ML-HSE06 + spin-orbit coupling gives the ZnS$_{0.25}$Se$_{0.6875}$Te$_{0.0625}$/In$_{0.125}$Al$_{0.25}$Ga$_{0.625}$As$_{0.3125}$P$_{0.6875}$ heterojunction, coherently strained to (001)-oriented GaAs an estimated bandgap of the first layer of 2.2 eV. ML-HSE06 + spin-orbit coupling gives the In$_{0.4375}$Ga$_{0.5625}$As$_{0.9375}$Sb$_{0.0625}$/In$_{0.4375}$Al$_{0.4375}$Ga$_{0.125}$As heterojunction, coherently strained to (110)-oriented Ge an estimated bandgap of the first layer of 0.7 eV. ML-HSE06 + spin-orbit coupling gives In0.125Ga0.875As0.125Sb0.875/GaAs0.75Sb0.25 on GaSb(110) an estimated bandgap of the first layer of 0.38 eV. ML-HSE06 + spin-orbit coupling gives Si0.3125Ge0.65625Sn0.03125/Ge0.875Sn0.125 on Si0.6875Ge0.3125(001) an estimated bandgap of the first layer of 0.7 eV. ML-HSE06 + spin-orbit coupling gives the Sn/Ge$_{0.9375}$Si$_{0.0625}$ heterojunction, coherently strained to (001)-oriented In$_{0.0625}$Al$_{0.9375}$As$_{0.5}$P$_{0.5}$ an estimated bandgap of the first layer of 0.32 eV. ML-HSE06 + spin-orbit coupling predicts that the Mg$_{0.75}$Zn$_{0.25}$S/ZnSe$_{0.375}$S$_{0.625}$ heterojunction, coherently strained to (001)-oriented GaAs has an estimated bandgap of the first layer of 4.1 eV. ML-HSE06 + spin-orbit coupling predicts that AlAs0.125P0.875/AlAs0.25P0.75 on GaP(001) has an estimated bandgap of the first layer of 2.1 eV. ML-HSE06 + spin-orbit coupling predicts that the Zn$_{0.4375}$Cd$_{0.5625}$S$_{0.6875}$Te$_{0.3125}$/ZnSe heterojunction, coherently strained to (001)-oriented Ge has an estimated bandgap of the first layer of 1.5 eV. ML-HSE06 + spin-orbit coupling gives the GaSb/InP$_{0.0625}$As$_{0.9375}$ heterojunction, coherently strained to (001)-oriented GaSb an estimated bandgap of the first layer of 0.6 eV. ML-HSE06 + spin-orbit coupling predicts that the ZnSe$_{0.875}$S$_{0.125}$/ZnS heterojunction, coherently strained to (001)-oriented GaAs has an estimated bandgap of the first layer of 2.4 eV. ML-HSE06 + spin-orbit coupling predicts that GaAs0.6875P0.3125/AlAs0.75P0.25 on In0.25Al0.75As(001) has an estimated bandgap of the first layer of 1.2 eV. ML-HSE06 + spin-orbit coupling gives the Ga$_{0.0625}$In$_{0.9375}$As/InP$_{0.5}$As$_{0.5}$ heterojunction, coherently strained to (001)-oriented GaAs an estimated bandgap of the first layer of 0.35 eV. ML-HSE06 + spin-orbit coupling predicts that the MgSe/InP$_{0.5625}$As$_{0.4375}$ heterojunction, coherently strained to (001)-oriented GaSb has an estimated bandgap of the first layer of 3.2 eV. ML-HSE06 + spin-orbit coupling predicts that In0.875Al0.125As/In0.9375Ga0.0625P on AlAs0.3125Sb0.6875(001) has an estimated bandgap of the first layer of 0.6 eV. ML-HSE06 + spin-orbit coupling predicts that the AlSb$_{0.8125}$As$_{0.1875}$/Ga$_{0.8125}$Al$_{0.1875}$Sb heterojunction, coherently strained to (001)-oriented In$_{0.25}$Al$_{0.75}$Sb has an estimated bandgap of the first layer of 1.2 eV. ML-HSE06 + spin-orbit coupling predicts that the Ga$_{0.875}$Al$_{0.125}$Sb/In$_{0.9375}$Al$_{0.0625}$As$_{0.9375}$Sb$_{0.0625}$ heterojunction, coherently strained to (001)-oriented GaSb has an estimated bandgap of the first layer of 0.7 eV. ML-HSE06 + spin-orbit coupling predicts that In0.1875Ga0.8125As0.6875Sb0.3125/In0.25Ga0.75As on InP(001) has an estimated bandgap of the first layer of 0.6 eV. ML-HSE06 + spin-orbit coupling gives In0.5Al0.375Ga0.125P/MgSe on Ge(110) an estimated bandgap of the first layer of 2.2 eV. ML-HSE06 + spin-orbit coupling predicts that the Ga$_{0.875}$Al$_{0.125}$Sb/In$_{0.5}$Al$_{0.5}$As$_{0.9375}$P$_{0.0625}$ heterojunction, coherently strained to (001)-oriented InAs has an estimated bandgap of the first layer of 0.7 eV. ML-HSE06 + spin-orbit coupling predicts that the CdTe$_{0.625}$S$_{0.375}$/CdTe heterojunction, coherently strained to (001)-oriented GaSb has an estimated bandgap of the first layer of 1.2 eV. ML-HSE06 + spin-orbit coupling gives the Ga$_{0.9375}$Al$_{0.0625}$Sb/CdSe$_{0.5625}$S$_{0.4375}$ heterojunction, coherently strained to (001)-oriented ZnTe an estimated bandgap of the first layer of 0.7 eV. ML-HSE06 + spin-orbit coupling gives the Ga$_{0.125}$Al$_{0.875}$Sb/Cd$_{0.9375}$Hg$_{0.0625}$Se heterojunction, coherently strained to (001)-oriented InP an estimated bandgap of the first layer of 1.1 eV. ML-HSE06 + spin-orbit coupling predicts that the MgS$_{0.25}$Se$_{0.625}$Te$_{0.125}$/CdSe$_{0.75}$S$_{0.25}$ heterojunction, coherently strained to (001)-oriented In$_{0.875}$Al$_{0.125}$As has an estimated bandgap of the first layer of 3.1 eV. ML-HSE06 + spin-orbit coupling predicts that the Ga$_{0.1875}$In$_{0.8125}$As/AlAs$_{0.3125}$P$_{0.1875}$Sb$_{0.5}$ heterojunction, coherently strained to (001)-oriented InP has an estimated bandgap of the first layer of 0.42 eV. ML-HSE06 + spin-orbit coupling predicts that the Ga$_{0.8125}$Al$_{0.1875}$N/Ga$_{0.875}$In$_{0.125}$N heterojunction, coherently strained to (0001)-oriented AlN has an estimated bandgap of the first layer of 3.7 eV. ML-HSE06 + spin-orbit coupling predicts that the AlSb/In$_{0.25}$Al$_{0.3125}$Ga$_{0.4375}$As$_{0.25}$Sb$_{0.75}$ heterojunction, coherently strained to (001)-oriented InAs has an estimated bandgap of the first layer of 1.4 eV. ML-HSE06 + spin-orbit coupling gives the Al$_{0.5}$In$_{0.5}$As/MgTe$_{0.0625}$Se$_{0.9375}$ heterojunction, coherently strained to (001)-oriented InP an estimated bandgap of the first layer of 1.4 eV. ML-HSE06 + spin-orbit coupling predicts that the InSb$_{0.5625}$P$_{0.4375}$/GaSb heterojunction, coherently strained to (001)-oriented InP has an estimated bandgap of the first layer of 0.38 eV. ML-HSE06 + spin-orbit coupling gives In0.1875Al0.8125N/In0.375Al0.625N on In0.0625Ga0.9375N(0001) an estimated bandgap of the first layer of 3.8 eV. ML-HSE06 + spin-orbit coupling gives the Ga$_{0.25}$In$_{0.75}$P/GaP$_{0.6875}$As$_{0.3125}$ heterojunction, coherently strained to (001)-oriented AlAs$_{0.125}$P$_{0.875}$ an estimated bandgap of the first layer of 1.6 eV. ML-HSE06 + spin-orbit coupling gives the Al$_{0.25}$Ga$_{0.75}$As$_{0.5}$P$_{0.5}$/AlP heterojunction, coherently strained to (001)-oriented Al$_{0.125}$Ga$_{0.875}$P an estimated bandgap of the first layer of 1.8 eV. ML-HSE06 + spin-orbit coupling predicts that the Al$_{0.5}$Ga$_{0.5}$As$_{0.75}$Sb$_{0.25}$/In$_{0.125}$Al$_{0.875}$As$_{0.5625}$Sb$_{0.4375}$ heterojunction, coherently strained to (001)-oriented AlAs$_{0.1875}$Sb$_{0.8125}$ has an estimated bandgap of the first layer of 0.8 eV.